Estimates for ideal, clean interfaces

We ran ML-predicted r2SCAN+rVV10 on FeRh (110) deposited on CoSi (100) and found that its work of separation per unit area is 3.92 J m⁻².
We ran ML-predicted r2SCAN+rVV10 on Na (110) deposited on IrGe4 (10-11) and found that its work of separation per unit area is 1.23 J m⁻².
When Ir (111) deposited on B13C2 (0001) is calculated with ML-predicted r2SCAN+rVV10, the work of separation per unit area is 5.6 J m⁻².
We ran ML-predicted r2SCAN+rVV10 on ZrSiS (001) deposited on BaSnF6 (10-10) (remark: this method failed a lab check: work of separation) and found that its work of separation per unit area is 0.64 J m⁻².
When Be(0001) on TiO2(100) (rutile structure) is calculated with ML-predicted r2SCAN+rVV10 (remark: this method failed a lab check: a work of adhesion's change between two substrates), the interface separation energy is 1.37 J m⁻².
We ran ML-predicted r2SCAN+rVV10 on P63/mmc NiSb(10-11) on P21/c As2S3(010) (remark: this method failed a lab check: work of separation) and found that its work of separation per unit area is 1.03 J m⁻².
We ran ML-predicted r2SCAN+rVV10 on TiRe (100) deposited on PdSi (101) and found that its work of separation per unit area is 4.56 J m⁻².
We ran ML-predicted r2SCAN+rVV10 on Pt2B (10-10) deposited on CuSe2 (010) and found that its work of separation per unit area is 1.19 J m⁻².
When YB6 (110) deposited on ZrRh3 (110) is calculated with ML-predicted r2SCAN+rVV10, the work of separation per unit area is 6.19 J m⁻².
We ran ML-predicted r2SCAN+rVV10 on Pm-3m YMg(100) on Fm-3m YSb(100) and found that its work of separation per unit area is 1.54 J m⁻².
We ran ML-predicted r2SCAN+rVV10 on CrN (100) deposited on BaCu2O2 (001) and found that its work of separation per unit area is 1.37 J m⁻².
We ran ML-predicted r2SCAN+rVV10 on Hf2Ge (211) deposited on V3Ge (100) and found that its work of separation per unit area is 3.73 J m⁻².
When BaMoO3 (110) deposited on AgGaS2 (103) is calculated with ML-predicted r2SCAN+rVV10 (remark: this method failed a lab check: work of separation), the work of separation per unit area is 1.31 J m⁻².
We ran ML-predicted r2SCAN+rVV10 on V (111) deposited on MgO (100) (remark: this method failed a lab check: work of separation) and found that its work of separation per unit area is 1.62 J m⁻².
When Sc3InN (111) deposited on PtCoO2 (0001) is calculated with ML-predicted r2SCAN+rVV10, the work of separation per unit area is 6.08 J m⁻².
When LaBi (100) deposited on Ta4N5 (001) is calculated with ML-predicted r2SCAN+rVV10, the work of separation per unit area is 1.6 J m⁻².
We ran ML-predicted r2SCAN+rVV10 on Mo3Si (110) deposited on BaHI (001) (remark: this method failed a lab check: work of separation) and found that its work of separation per unit area is 0.76 J m⁻².
When LaLuO3 (100) deposited on BaSrTi2O6 (100) [perovskite (110)] is calculated with ML-predicted r2SCAN+rVV10, the work of separation per unit area is 2.67 J m⁻².
When InSb (100) deposited on Ba2PCl (10-14) is calculated with ML-predicted r2SCAN+rVV10, the work of separation per unit area is 0.78 J m⁻².
When CuAu (110) deposited on FeB (001) is calculated with ML-predicted r2SCAN+rVV10, the work of separation per unit area is 2.89 J m⁻².
When Fe4N (100) deposited on Nb (110) is calculated with ML-predicted r2SCAN+rVV10, the work of separation per unit area is 4.65 J m⁻².
When R32 Ni3Se2(01-12) on Fm-3m Cu(111) is calculated with ML-predicted r2SCAN+rVV10, the work of separation per unit area is 1.35 J m⁻².
We ran ML-predicted r2SCAN+rVV10 on V3B4 (001) deposited on SmSF (001) (remark: this method failed a lab check: work of separation) and found that its work of separation per unit area is 2.1 J m⁻².
When Rh (111) deposited on MgCl2 (0001) is calculated with ML-predicted r2SCAN+rVV10 (remark: this method failed a lab check: work of separation), the work of separation per unit area is 0.34 J m⁻².